ML estimates for known or invented materials:

compound  space group  functional  ρλ product along the best axis [×10⁻¹⁶ Ω m²]
Li6Zn30AgPt2  R-3m  ML-DFT (r2SCAN)  14.3
Os2PtTe6  C2/m, no. 12  ML-r2SCAN+rVV10  44.9